Q: What does ML-DFT (r2SCAN) give for crystalline HfPd on a-HfO₂ (remark: a learned potential made the glass; this method failed a lab check)?
A: The Φm,eff is 3.6 eV.

Q: What does ML-DFT (r2SCAN) give for CdPd on a-ZrO₂, with 7 interfacial O atoms per nm² (remark: a learned potential made the glass; this method failed a lab check)?
A: The Φm,eff is 5.5 eV.

Task: estimate the ML-DFT (r2SCAN) result for VPt on a-ZrO₂, with 7 interfacial O atoms per nm² (remark: a learned potential made the glass; this method failed a lab check).
Answer: Φm,eff 4.7 eV

Task: estimate the ML-DFT (r2SCAN) result for HfNb on a-Al₂O₃ (remark: a learned potential made the glass; this method failed a lab check).
Answer: Φm,eff 3.7 eV

Task: estimate the ML-DFT (r2SCAN) result for crystalline Nb₃MoC₄ on a-HfO₂, with 7 interfacial O atoms per nm² (remark: a learned potential made the glass; this method failed a lab check).
Answer: Φm,eff 4.4 eV

Task: estimate the ML-DFT (r2SCAN) result for crystalline Mo₃Ta on a-HfO₂, with 4.5 interfacial O atoms per nm² (remark: a learned potential made the glass; this method failed a lab check).
Answer: Φm,eff 4.1 eV

Q: What does ML-DFT (r2SCAN) give for crystalline ScY on a-ZrO₂, with 2 interfacial O atoms per nm² (remark: a learned potential made the glass; this method failed a lab check)?
A: The Φm,eff is 3.4 eV.

Q: What does ML-DFT (r2SCAN) give for largely disordered Zn₃Ag on a-HfO₂ (remark: a learned potential made the glass; this method failed a lab check)?
A: The Φm,eff is 3.9 eV.

Task: estimate the ML-DFT (r2SCAN) result for TaZr on a-ZrO₂ (remark: a learned potential made the glass; this method failed a lab check).
Answer: Φm,eff 3.8 eV

Task: estimate the ML-DFT (r2SCAN) result for Au₃Nb on a-ZrO₂ (remark: a learned potential made the glass; this method failed a lab check).
Answer: Φm,eff 4.5 eV

Task: estimate the ML-DFT (r2SCAN) result for CdBe on a-HfO₂ (remark: a learned potential made the glass; this method failed a lab check).
Answer: Φm,eff 3.5 eV

Task: estimate the ML-DFT (r2SCAN) result for RhTi on a-HfO₂, with 4.5 interfacial O atoms per nm² (remark: a learned potential made the glass; this method failed a lab check).
Answer: Φm,eff 4.1 eV

Q: What does ML-DFT (r2SCAN) give for NiRe on amorphous ZrO2 with 7 O/nm² between them (remark: a learned potential made the glass; this method failed a lab check)?
A: The Φm,eff is 4.9 eV.

Q: What does ML-DFT (r2SCAN) give for WNb on amorphous ZrO2 (remark: a learned potential made the glass; this method failed a lab check)?
A: The Φm,eff is 3.9 eV.

Task: estimate the ML-DFT (r2SCAN) result for crystalline Ti on a-HfSiO₄, with 2 interfacial O atoms per nm² (remark: a learned potential made the glass; this method failed a lab check).
Answer: Φm,eff 3.9 eV

Task: estimate the ML-DFT (r2SCAN) result for Ag₃Pt on a-SiO₂ (remark: a learned potential made the glass; this method failed a lab check).
Answer: Φm,eff 4.0 eV

Task: estimate the ML-DFT (r2SCAN) result for IrRu on a-Al₂O₃ (remark: a learned potential made the glass; this method failed a lab check).
Answer: Φm,eff 4.7 eV

Q: What does ML-DFT (r2SCAN) give for AuBa on a-Al₂O₃ (remark: a learned potential made the glass; this method failed a lab check)?
A: The Φm,eff is 3.3 eV.

Q: What does ML-DFT (r2SCAN) give for crystalline Ti₃Ir on a-ZrO₂, with 7 interfacial O atoms per nm² (remark: a learned potential made the glass; this method failed a lab check)?
A: The Φm,eff is 3.7 eV.

Task: estimate the ML-DFT (r2SCAN) result for crystalline Ta3MoC4 on amorphous HfO2 with 4.5 O/nm² between them (remark: a learned potential made the glass; this method failed a lab check).
Answer: Φm,eff 4.3 eV

Q: What does ML-DFT (r2SCAN) give for crystalline TaZrC₂ on a-ZrO₂, with 2 interfacial O atoms per nm² (remark: a learned potential made the glass; this method failed a lab check)?
A: The Φm,eff is 4.7 eV.

Q: What does ML-DFT (r2SCAN) give for largely disordered AlCu on a-ZrO₂ (remark: a learned potential made the glass; this method failed a lab check)?
A: The Φm,eff is 3.7 eV.

Q: What does ML-DFT (r2SCAN) give for crystalline Nb₃TaC₄ on a-HfSiO₄ (remark: a learned potential made the glass; this method failed a lab check)?
A: The Φm,eff is 4.4 eV.

Q: What does ML-DFT (r2SCAN) give for CrMn on a-HfSiO₄, with 7 interfacial O atoms per nm² (remark: a learned potential made the glass; this method failed a lab check)?
A: The Φm,eff is 5.0 eV.